At the ML-r2SCAN, quasi-harmonic to first order level, SrMgSi in No. 129 shows an αV/3 at 300 K (r2SCAN) of 14.8 10⁻⁶/K.
According to ML-r2SCAN, quasi-harmonic to first order, YMo5Ge3 in Cmmm has an αV/3 at 300 K (r2SCAN) of 7.5 10⁻⁶/K.
According to ML-r²SCAN, Rb5Pr3Si5B2Se20 in Cm has an orientation-averaged linear expansion coefficient α(300 K) of 19.7 10⁻⁶/K.
At the ML-r2SCAN, quasi-harmonic to first order level, Ge2VN4 in No. 194 shows an αV/3 at 300 K (r2SCAN) of 6.2 10⁻⁶/K.
At the ML-r²SCAN level, NpWO6 in I4/m shows an orientation-averaged linear expansion coefficient α(300 K) of 8.9 10⁻⁶/K.
According to ML-r2SCAN, quasi-harmonic to first order, SrGe2 in I41/amd has an αV/3 at 300 K (r2SCAN) of 19.2 10⁻⁶/K.
At the ML-r²SCAN level, TaB in No. 63 shows an orientation-averaged linear expansion coefficient α(300 K) of 4.8 10⁻⁶/K.
According to ML-r2SCAN, quasi-harmonic to first order, Ca4SiP4 in No. 1 has an αV/3 at 300 K (r2SCAN) of 12.0 10⁻⁶/K.
According to ML-r2SCAN, quasi-harmonic to first order, K3BiO3 in P21/c has an αV/3 at 300 K (r2SCAN) of 22.4 10⁻⁶/K.
At the ML-r2SCAN, quasi-harmonic to first order level, Lu2RuNi3Si4 in No. 123 shows an αV/3 at 300 K (r2SCAN) of 9.1 10⁻⁶/K.
At the ML-r²SCAN level, SrTiN2 in No. 129 shows an orientation-averaged linear expansion coefficient α(300 K) of 8.0 10⁻⁶/K.
At the ML-r²SCAN level, ZrTa49Si15Sn in No. 71 shows an orientation-averaged linear expansion coefficient α(300 K) of 6.1 10⁻⁶/K.